Learned estimates of DFT results for known or invented materials.

Compound; Space group; Functional; Estimated band gap [eV]
tetragonal MgMo2O6; P42/mnm, tetragonal; ML-DFT-HSE06; 1.66